Task: estimate the ML model of a dielectric-dependent hybrid + SOC result for LaSc0.75Y0.25O3/YInO3 on BaSnO3(001) (remark: this method failed a lab check).
Answer: valence-band edge of LaSc0.75Y0.25O3 above that of YInO3 -0.11 eV

Task: estimate the ML model of a dielectric-dependent hybrid + SOC result for the NaNb0.75Ta0.25O3/SrGe0.25Ti0.75O3 heterojunction, strained to Ba0.5Pb0.5Zr0.5Ge0.5O3 (001) (remark: this method failed a lab check).
Answer: valence-band edge of NaTa0.25Nb0.75O3 above that of SrTi0.75Ge0.25O3 -0.09 eV

Q: What does an ML model of a dielectric-dependent hybrid + SOC give for the LaSc0.25Al0.75O3/CaTi0.75Sn0.25O3 heterojunction, strained to Ba0.5Sr0.5Sn0.5Ge0.5O3 (001) (remark: this method failed a lab check)?
A: The valence-band edge of LaAl0.75Sc0.25O3 above that of CaSn0.25Ti0.75O3 is 0.17 eV.

Q: What does an ML model of a dielectric-dependent hybrid + SOC give for the SrTi0.5Zr0.5O3/CaGe0.5Zr0.5O3 heterojunction, strained to PrScO3 (001) (remark: this method failed a lab check)?
A: The valence-band edge of SrZr0.5Ti0.5O3 above that of CaZr0.5Ge0.5O3 is 0.28 eV.

Task: estimate the ML model of a dielectric-dependent hybrid + SOC result for the AgTaO3/SrZrO3 heterojunction, strained to BaSnO3 (001) (remark: this method failed a lab check).
Answer: valence-band edge of AgTaO3 above that of SrZrO3 0.99 eV

Task: estimate the ML model of a dielectric-dependent hybrid + SOC result for β-Al0.25In0.5Ga1.25O3/β-Al0.75Ga1.25O3 on β-Ga2O3(−201) (remark: this method failed a lab check).
Answer: valence-band edge of β-Al0.25In0.5Ga1.25O3 above that of β-Al0.75Ga1.25O3 0.47 eV

Q: What does an ML model of a dielectric-dependent hybrid + SOC give for β-Al0.5In0.5GaO3/β-In0.5Ga1.5O3 on β-Ga2O3(−201) (remark: this method failed a lab check)?
A: The valence-band edge of β-Al0.5In0.5GaO3 above that of β-In0.5Ga1.5O3 is 0.08 eV.

Q: What does an ML model of a dielectric-dependent hybrid + SOC give for LaScO3/Ba0.5Ca0.5SnO3 on BaSnO3(001) (remark: this method failed a lab check)?
A: The valence-band edge of LaScO3 above that of Ba0.5Ca0.5SnO3 is 0.64 eV.

Q: What does an ML model of a dielectric-dependent hybrid + SOC give for SrTiO3/NaTa0.25Sb0.75O3 on K0.5Na0.5TaO3(001) (remark: this method failed a lab check)?
A: The valence-band edge of SrTiO3 above that of NaTa0.25Sb0.75O3 is 0.87 eV.

Q: What does an ML model of a dielectric-dependent hybrid + SOC give for the β-In0.5Al1.5O3/β-Ga1.5In0.5O3 heterojunction, strained to β-Al0.5Ga1.5O3 (010) (remark: this method failed a lab check)?
A: The valence-band edge of β-Al1.5In0.5O3 above that of β-In0.5Ga1.5O3 is -0.28 eV.

Q: What does an ML model of a dielectric-dependent hybrid + SOC give for the Pb0.5Sr0.5ZrO3/Ca0.5Pb0.5Sn0.5Ti0.5O3 heterojunction, strained to KTaO3 (001) (remark: this method failed a lab check)?
A: The valence-band edge of Sr0.5Pb0.5ZrO3 above that of Ca0.5Pb0.5Sn0.5Ti0.5O3 is -0.02 eV.

Q: What does an ML model of a dielectric-dependent hybrid + SOC give for YAl0.25In0.75O3/SrGeO3 on SrTiO3(001) (remark: this method failed a lab check)?
A: The valence-band edge of YAl0.25In0.75O3 above that of SrGeO3 is 0.06 eV.

Task: estimate the ML model of a dielectric-dependent hybrid + SOC result for the SrHfO3/YScO3 heterojunction, strained to SrZr0.25Ti0.75O3 (001) (remark: this method failed a lab check).
Answer: valence-band edge of SrHfO3 above that of YScO3 -0.58 eV

Task: estimate the ML model of a dielectric-dependent hybrid + SOC result for the PbHfO3/BaGe0.5Sn0.5O3 heterojunction, strained to SrHf0.75Ge0.25O3 (001) (remark: this method failed a lab check).
Answer: valence-band edge of PbHfO3 above that of BaSn0.5Ge0.5O3 0.98 eV

Q: What does an ML model of a dielectric-dependent hybrid + SOC give for the LaSc0.25Al0.75O3/LaScO3 heterojunction, strained to SrTiO3 (001) (remark: this method failed a lab check)?
A: The valence-band edge of LaAl0.75Sc0.25O3 above that of LaScO3 is -0.09 eV.

Task: estimate the ML model of a dielectric-dependent hybrid + SOC result for BaSnO3/Ba0.5Sr0.5Hf0.25Ti0.75O3 on PrScO3(001) (remark: this method failed a lab check).
Answer: valence-band edge of BaSnO3 above that of Ba0.5Sr0.5Hf0.25Ti0.75O3 -0.69 eV